# Predictions of a model fitted to DFT for materials that may not exist

ML-r2SCANh run on NaTlO2 [Pna21, orthorhombic] finished: net magnetization = 0.000 μB/atom
ML-r²SCAN run on MgBiIn2 [Cmcm, orthorhombic] finished: average acoustic velocity = 1.28 km s⁻¹
ML-r2SCAN+U+rVV10 run on CaCo7Ni8O22 [C2/c] finished: Young's modulus of elasticity = 243 GPa
ML-HSE run on InP2O6 (110) surface [P-1, triclinic], from the bulk band edges finished: electron affinity (EA) = 3.16 eV